At the ML-r2SCAN+U level, Ba7Cr(BO3)6 (P-1, #2) shows a distance to the next conduction band of its spin of 2.47 eV.
According to ML-r2SCAN+rVV10, TlNpO2(TeO3)2 (C2/m, #12) has a distance to the next conduction band of its spin of 0.08 eV.